compound & symmetry & case & method & result \\
\hline
monoclinic CuRhSb2 & P2/m & (111) surface plane & ML-RPBE & adsorption energy of H by RPBE 0.1 eV \\
bct In & - & dilute-limit Mo incorporation & ML-DFT (r2SCAN) & heat of solution from its element 2.1 eV \\
Hf2Ga4C5 & Cm & - & ML-DFT (r2SCAN) & shear modulus 108 GPa \\
triclinic Sc2CuTlS4 & P1 & (001) surface plane & ML-r2SCAN+rVV10 & surface energy 0.5 J/m2 \\